| crystal | space group | theory | spin-splitting parameter α of the valence band [eV Å] |
|---|---|---|---|
| Na3TaSb2O9 | R-3 | ML-r²SCAN with spin–orbit coupling | 0.0000 |